- Fe2TiTeO6 in P21/c, (011) slab: ML-r2SCAN+U surface energy per unit area 0.59 J m-2
- Sr3Sc10Si2 in I4/mmm, (101) surface: ML-DFT (r2SCAN) work function 2.88 eV